Values estimated by a neural network for possibly hypothetical materials (not simulated directly)

crystal; space group; method; predicted band gap [eV]
K2Na2Eu4Nb2O13; P3m1, #156; ML-HSE; 3.04
PbZr7O16; Cmmm, #65; ML-HSE; 3.44